Output of a DFT surrogate for materials that may not exist.

ML-r²SCAN gives the (110) surface of Y4SiNiTeSe3 [Cmmm] an E_vac − EF of 3.59 eV.